Estimates for ideal, clean interfaces

When a CuZn(110) coating on TiO2-terminated BaTiO3(001) is calculated with surrogate r²SCAN+rVV10 (remark: this method failed a lab check: a work of adhesion's change between two substrates), the W_sep is 1.1 J m⁻².

When Cmcm ZrSi2(021) on P6/mmm YSi2(11-20) is calculated with surrogate r²SCAN+rVV10, the W_sep is 1.69 J m⁻².

When Fm-3m NbN(100) on Fm-3m RbI(100) is calculated with surrogate r²SCAN+rVV10 (remark: this method failed a lab check: work of separation), the W_sep is 0.38 J m⁻².

We ran surrogate r²SCAN+rVV10 on the Pbca HfO2(011)/R-3 ZnSnF6(01-12) interface and found that its W_sep is 1 J m⁻².

We ran surrogate r²SCAN+rVV10 on the I4/mcm W2B(001)/C2/c NdB3O6(10-1) interface (remark: this method failed a lab check: work of separation) and found that its W_sep is 1.64 J m⁻².

When the I4/mcm CoSn2(101)/P6_3/mmc Zn(10-10) interface is calculated with surrogate r²SCAN+rVV10, the W_sep is 1.3 J m⁻².

We ran surrogate r²SCAN+rVV10 on the P6_3/mmc Pt2Si3(10-10)/P4/mbm Nb3B2(100) interface and found that its W_sep is 3.54 J m⁻².

We ran surrogate r²SCAN+rVV10 on the F-43m CdS(110)/Fm-3m Rb2PbCl6(110) interface and found that its W_sep is 0.22 J m⁻².